Compound & Method & Remark & Result \\
\hline
interface of Ge0.75Si0.25 with Si0.125Ge0.78125Sn0.09375, (001) orientation, at the in-plane lattice constant of Ge & ML-HSE06 with spin–orbit coupling & this method failed a lab check & conduction band offset of Si0.125Ge0.78125Sn0.09375 with respect to Si0.25Ge0.75 0.09 eV \\
interface of Ga0.125In0.875As with In0.25Al0.75As0.625Sb0.375, (001) orientation, at the in-plane lattice constant of AlAs0.125Sb0.875 & ML-HSE06 with spin–orbit coupling & this method failed a lab check & conduction band offset of In0.25Al0.75As0.625Sb0.375 with respect to In0.875Ga0.125As 1.09 eV \\
In0.625Al0.0625Ga0.3125As/GaAs0.75Sb0.25 on In0.375Al0.625As(001) & ML-HSE06 with spin–orbit coupling & this method failed a lab check & conduction band offset of GaAs0.75Sb0.25 with respect to In0.625Al0.0625Ga0.3125As 0.33 eV \\
interface of AlSb with AlAs, (001) orientation, at the in-plane lattice constant of In0.3125Ga0.6875Sb & ML-HSE06 with spin–orbit coupling & this method failed a lab check & conduction band offset of AlAs with respect to AlSb -0.74 eV \\
interface of MgTe with Zn0.0625Cd0.9375Se0.125Te0.875, (001) orientation, at the in-plane lattice constant of CdTe & ML-HSE06 with spin–orbit coupling & this method failed a lab check & conduction band offset of Zn0.0625Cd0.9375Se0.125Te0.875 with respect to MgTe -1.16 eV \\
interface of Ge0.40625Si0.59375 with Si0.28125Ge0.59375Sn0.125, (110) orientation, at the in-plane lattice constant of GaAs & ML-HSE06 with spin–orbit coupling & this method failed a lab check & conduction band offset of Si0.28125Ge0.59375Sn0.125 with respect to Si0.59375Ge0.40625 0.11 eV \\
interface of Ga0.875In0.125N with In0.125Al0.125Ga0.75N, (10−10) orientation, at the in-plane lattice constant of Al0.5Ga0.5N & ML-HSE06 with spin–orbit coupling & this method failed a lab check & conduction band offset of In0.125Al0.125Ga0.75N with respect to In0.125Ga0.875N 0.13 eV \\
interface of Ga0.625In0.375As with Al0.6875Ga0.3125As0.6875Sb0.3125, (001) orientation, at the in-plane lattice constant of InP & ML-HSE06 with spin–orbit coupling & this method failed a lab check & conduction band offset of Al0.6875Ga0.3125As0.6875Sb0.3125 with respect to In0.375Ga0.625As 0.89 eV \\